Estimated by a model fitted to DFT

Within estimated r2SCAN+rVV10, the Tl(0001)/N-terminated MoN(11−20) interface (remark: this method has passed no lab check, and failed one on pairs that react) is found to have an ideal work of separation of 0.85 J m-2.

Nb4O5(201) on top of NiTe2(0001) was studied in estimated r2SCAN+rVV10, where its ideal work of separation equals 1.43 J m-2.

LiO(10-12) on top of AuI(001) was studied in estimated r2SCAN+rVV10, where its ideal work of separation equals 0.39 J m-2.

Within estimated r2SCAN+rVV10, PtGe2(110) on top of Th2N2Te(103) (remark: this method failed a lab check: work of separation) is found to have an ideal work of separation of 1.01 J m-2.

Within estimated r2SCAN+rVV10, ThNi2(10-10) on top of Ta(100) is found to have an ideal work of separation of 5.21 J m-2.

Within estimated r2SCAN+rVV10, P63/mmc BN(0001) on Fm-3m Cs2PtCl6(111) is found to have an ideal work of separation of 0.29 J m-2.

ScSi(010) on top of LaZn5(10-10) was studied in estimated r2SCAN+rVV10, where its ideal work of separation equals 2.31 J m-2.

BaF2(110) on top of Mg2Si(110) was studied in estimated r2SCAN+rVV10, where its ideal work of separation equals 1.03 J m-2.

SrNbO3(010) on top of Gd2BiO2(001) was studied in estimated r2SCAN+rVV10, where its ideal work of separation equals 2.44 J m-2.

Within estimated r2SCAN+rVV10, TlI(001) on top of As2Te3(001) is found to have an ideal work of separation of 0.28 J m-2.

Within estimated r2SCAN+rVV10, the RuAl(110)/Ti2N(101) interface (remark: this method has passed no lab check, and failed one on pairs that react) is found to have an ideal work of separation of 3.62 J m-2.

Within estimated r2SCAN+rVV10, Fm-3m Co2MnSi(110) on P4/mmm TiAl(110) is found to have an ideal work of separation of 3.83 J m-2.

Within estimated r2SCAN+rVV10, WN(0001) on top of ZrTe3(001) is found to have an ideal work of separation of 1.59 J m-2.

Cu3Ge(100) on top of Ni3C(10-14) was studied in estimated r2SCAN+rVV10, where its ideal work of separation equals 3.5 J m-2.

GaAs(111)B on top of Mg2Sn(111) was studied in estimated r2SCAN+rVV10, where its ideal work of separation equals 1.28 J m-2.

the Re(0001)/MgCO3(10−14) interface was studied in estimated r2SCAN+rVV10 (remark: this method failed a lab check: a work of adhesion's change between two substrates), where its ideal work of separation equals 0.68 J m-2.

Cmcm NiB(010) on Fm-3m LaSb(100) was studied in estimated r2SCAN+rVV10, where its ideal work of separation equals 1.71 J m-2.

Within estimated r2SCAN+rVV10, MgB2(10-10) on top of MnS(100) (remark: this method failed a lab check: work of separation) is found to have an ideal work of separation of 1.52 J m-2.

monoclinic HfO2(11-1) on top of wurtzite CuI(10-10) was studied in estimated r2SCAN+rVV10, where its ideal work of separation equals 0.46 J m-2.

Within estimated r2SCAN+rVV10, Cmcm CaAg(010) on Pnma LaBO3(011) (remark: this method failed a lab check: work of separation) is found to have an ideal work of separation of 1.34 J m-2.

Fm-3m InTe(110) on Fddd TiGe2(010) was studied in estimated r2SCAN+rVV10, where its ideal work of separation equals 1.27 J m-2.

Within estimated r2SCAN+rVV10, Nb3B2(100) on top of AlB2(0001) is found to have an ideal work of separation of 4.56 J m-2.

Fm-3m Co(110) on Pm-3m LaSn3(110) was studied in estimated r2SCAN+rVV10, where its ideal work of separation equals 3.08 J m-2.

Within estimated r2SCAN+rVV10, NdSb(100) on top of WN(10-10) is found to have an ideal work of separation of 1.37 J m-2.

β-Co(111) on top of AgAlTe2(101) was studied in estimated r2SCAN+rVV10 (remark: this method failed a lab check: work of separation), where its ideal work of separation equals 1.65 J m-2.

YPt3(111) on top of CaPdF6(11-20) was studied in estimated r2SCAN+rVV10 (remark: this method failed a lab check: work of separation), where its ideal work of separation equals 2.73 J m-2.

Within estimated r2SCAN+rVV10, Pm-3m SrMg(111) on P63mc AlN(10-10) (remark: this method failed a lab check: work of separation) is found to have an ideal work of separation of 1.98 J m-2.

Within estimated r2SCAN+rVV10, Hf5Ge3(0001) on top of Nb4AlC3(0001) is found to have an ideal work of separation of 4.09 J m-2.

Within estimated r2SCAN+rVV10, ZrTe2(0001) on top of TiO2(101) (I41/amd) (remark: this method failed a lab check: work of separation) is found to have an ideal work of separation of 0.3 J m-2.

Ti5Te4(110) on top of SrAg5(10-10) was studied in estimated r2SCAN+rVV10, where its ideal work of separation equals 1.02 J m-2.

Within estimated r2SCAN+rVV10, ZnGeP2(100) on top of BaO2(001) is found to have an ideal work of separation of 1.06 J m-2.

RuO2(110) on top of SnF3(100) was studied in estimated r2SCAN+rVV10 (remark: this method failed a lab check: work of separation), where its ideal work of separation equals 0.92 J m-2.